# Values estimated by a neural network for known or invented materials

- LaMg3Bi3 in R-3, Mg vacancy: ML-r2SCAN+rVV10 with HSE06 band edges (remark: further charges may be stable) ε(0/−) − E<sub>v</sub> 0.00 eV
- CaWO<sub>4</sub> in I4<sub>1</sub>/a, Cl at the O position: ML-HSE06 (remark: further charges may be stable) ε(0/−) − E<sub>v</sub> 5.18 eV
- ZnP<sub>2</sub> in P4<sub>3</sub>2<sub>1</sub>2, N at the P position: ML-DD-RSH-CAM (remark: further charges may be stable) ε(0/−) − E<sub>v</sub> 1.96 eV
- Ga<sub>2</sub>WN<sub>4</sub> in P4<sub>1</sub>22, N self-interstitial: ML-HSE06 (remark: further charges may be stable) ε(0/−) − E<sub>v</sub> 1.40 eV
- ordered CaSn<sub>0.5</sub>Ge<sub>0.5</sub>S<sub>2</sub> in Cm, antisite Sn on the Ca sublattice: ML-r2SCAN with HSE06 band edges (remark: further charges may be stable) ε(0/−) − E<sub>v</sub> 1.10 eV
- BaP<sub>8</sub> in P-1, C at the P position: ML-r2SCAN with HSE06 band edges (remark: further charges may be stable) ε(0/−) − E<sub>v</sub> 0.55 eV
- MgAl<sub>2</sub>SiN<sub>4</sub> in I-42m, vanadium at the Mg position: ML-DD-RSH-CAM (remark: further charges may be stable) ε(0/−) − E<sub>v</sub> 5.10 eV
- GaAlN2 in P3m1, Sn on Al's site: ML-HSE06 (remark: further charges may be stable) ε(0/−) − E<sub>v</sub> 3.90 eV
- Rb2AgVS4 in Fddd, Rb vacancy: ML-r2SCAN+rVV10 with HSE06 band edges (remark: further charges may be stable) ε(0/−) − E<sub>v</sub> 0.46 eV
- Cs<sub>4</sub>V<sub>2</sub>Se<sub>7</sub> in C2/m, K at the vanadium position: ML-HSE06 (remark: further charges may be stable) ε(0/−) − E<sub>v</sub> 0.92 eV
- RbNaTe in P4/nmm, Na vacancy: ML-r2SCAN+rVV10 with HSE06 band edges (remark: further charges may be stable) ε(0/−) − E<sub>v</sub> 0.77 eV
- AgInF<sub>4</sub> in Cmmm, As at the F position: ML-HSE06 (remark: further charges may be stable) ε(0/−) − E<sub>v</sub> 2.04 eV